Calculated results with some random noise added

At the approximate HSE06 level, the V_Si-F_i complex in silicon shows a binding energy associated with v_Si(0) + F_i(-1) → v_Si–F_i(-1) of 2.5 eV.

According to approximate HSE06, a single Cl atom replacing S paired with a vacant Mo site at nearest-neighbour distance in bulk 2H-MoS2 has a binding energy when E_F lies at mid-gap of 1.98 eV.

At the approximate HSE06 level, the first-neighbour pair formed by a single N atom replacing O and Cu at a site normally held by Zn in wurtzite ZnO [P63mc] (remark: the host may rearrange around N_O(+3)) shows an equilibrium binding energy at the valence band's top of 0.66 eV.

According to approximate HSE06, the 1NN complex of substitutional Al on the Hf site with substitutional Zr on the Hf site in monoclinic HfO2 has a binding energy (positive if they attract) (Al_Hf(0) + Zr_Hf(0) → Al_Hf–Zr_Hf(0)) of -0.05 eV.

At the approximate HSE06 level, a vacant C site directly beside O occupying one C site in 4H-SiC [P63mc] shows a pair binding energy (O_C(0) + v_C(-1) → O_C–v_C(-1)) of 2.16 eV.

At the approximate HSE06 level, a F interstitial beside a N_O substitution in InGaZnO4 [P2/m] (an ordered alloy) (remark: N_O–F_i(0) can rearrange into a lower defect; the host may rearrange around N_O–F_i(0); N_O–F_i can rearrange into a lower defect; F_i can rearrange into a lower defect) shows a binding energy (positive if they attract) (between neutral defects) of 1.39 eV.